ML-r²SCAN predicts that TaLaO₄ (I4₁/a, no. 88) has a high-frequency dielectric constant of 4.1.
ML-r2SCAN with HSE06 band edges predicts that TiNi2Ga on ZnO(0001) (remark: this method failed a lab check) has an n-type barrier height of -0.8 eV.
ML-PBEsol+SOC gives AuPd₅Ti₆ (Cmmm, no. 65) an electron-phonon resistivity at 300 K of 27 μΩ-cm.
ML-r²SCAN gives Nb₃Ge₂O₂ (P6̄m2, no. 187) a formation energy per atom of -1.2 eV atom⁻¹.
ML-r²SCAN predicts that Ir₄Cr₃Al₁₂MnPr₄ (Pmm2, no. 25) has an electron-phonon resistivity at 300 K of 92 μΩ-cm.
ML-HSE06 gives CoYO₃ (Pm3̄m, no. 221) a high-frequency dielectric constant of 6.0.
ML-HSE06+SOC predicts that AlAs/CdTe0.25Se0.75 on GaAs(001) (remark: this method failed a lab check) has a ΔEv (AlAs relative to CdTe₀.₂₅Se₀.₇₅) of -0.3 eV.
ML-r²SCAN gives Sn₂Fe₆Sc₃BC (P6̄2m, no. 189) a shear elastic modulus of 65 GPa.